This document contains no calculations or measurements, only machine-learned estimates of what each named method would give. Some random noise has been added.

Next is the Ga-N pair (Ga_Si–N_Ge) in zinc-blende Si0.5Ge0.5 (an ordered alloy), where estimated HSE06 puts the binding energy (positive if they attract) (between neutral defects) at about 1.83 eV.
At the estimated HSE06 level, the Eb (energy released on pairing) for neutral defects for Pd on Si's site next to Zn on Si's site in diamond cubic Si (Fd-3m) is about 1.1 eV.
The binding energy (positive if they attract) (between neutral defects) obtained with estimated HSE06 for H on a lattice site neighboring Al on a lattice site (HGe–AlGe) in α-germanium is 0.5 eV.
Note on substitutional Se at the interface that Ge(111) forms with Nb (bcc) (remark: an idealized interface): interfacial segregation energy with estimated r2SCAN is -2.42 eV.
For reference, the estimated r2SCAN segregation energy (energy change on moving the dopant from inside the semiconductor to its most stable interface site) for one Ti atom in an interstitial position at the interface of SiGe(110) with an overlayer of Pb (remark: an idealized interface) is -1.6 eV.
Turning to interstitial Pd next to interstitial S in 3C-SiC (F-43m), the estimated HSE06 binding energy (positive if they attract) (between neutral defects) amounts to about 2.9 eV.
The estimated r2SCAN functional places the segregation energy (energy change on moving the dopant from inside the semiconductor to its most stable interface site) for the TaRu/Si(111) heterointerface hosting the As-on-Si substitution (remark: an idealized interface) at -0.64 eV.
Going by estimated HSE06, the binding energy E$_b$ (neutral pair from neutral constituents, positive if bound) for Cl on N's site next to interstitial vanadium in BN (F-43m) should be about 1.44 eV.
The impurity-modified work of separation for the Sb(0001)-on-NiGe(011) interface carrying C at 3/4 monolayer coverage (remark: this method has passed no lab check, and failed one on pairs that react), according to estimated r²SCAN+rVV10, is about 0.30 J/m2.
This section concerns the (Mg(Al) + Hf(i)) complex in rhombohedral lanthanum aluminate (R-3c, rhombohedral), whose binding energy (isolated defects minus complex) for neutral defects in estimated HSE06 is 5.18 eV.
For an extra Cr atom between lattice sites sitting between the amorphous TiO2 film and the Si(001) surface (remark: an idealized interface; a learned potential made the glass), estimated r2SCAN gives the interfacial segregation energy as 0.13 eV.
The estimated r2SCAN value of the bulk-to-interface transfer energy (dopant energy at the best interface site minus that in the semiconductor) for substitutional C on the Si site located at the SiGe(001)/Ca boundary (remark: an idealized interface) is -0.2 eV.
Within estimated HSE06, the Eb (neutral pair from neutral constituents, > 0 is attractive) for Ag on B's site next to Bi on B's site in BN (F-43m) comes to 4.1 eV.
Turning to the O-Nb pair (O(Ge)–Nb(i)) in Ge, the estimated HSE06 pairing energy (energy cost of separating the pair) for neutral defects amounts to 2.8 eV.
Our estimated HSE06 estimate of the binding energy (positive if they attract) (between neutral defects) for a pair made of a substitutional In atom and a substitutional Mg atom in diamond-cubic Ge is 0.5 eV.
